Estimated by a model fitted to DFT

Crystal  Case  Theory  Remark  Thermodynamic charge transition level (-1/-2) from the valence band [eV]
β-Si3N4  first-neighbour pair formed by the Na interstitial and Li at a site normally held by Si  ML-estimated HSE06  shallow levels aren't counted  1.68